Values estimated by a neural network for real and hypothetical materials

CaF2(110) on RbF(100) was studied in ML-r2SCAN+rVV10, where its interfacial dipole energy equals 1.13 eV.
Within ML-DFT-r2SCAN, BaMg6NiAg5Ge3 (P-3m1) is found to have an estimated E_g^SOC of 0.00 eV.